{"formula": "Y3Hf2Si6P4Pt25", "sg": "P-3m1, #164", "xc": "ML-DFT (r2SCAN)", "reflectivity at 450 nm [%]": 50.3}